RuV₃Al₂Nb₂O₁₄ in P1 / ML-r2SCAN+U / bulk elastic modulus: 221 GPa
AlNa₃Te₃ in P2₁/c / ML-r2SCAN+rVV10 / bulk elastic modulus: 19.8 GPa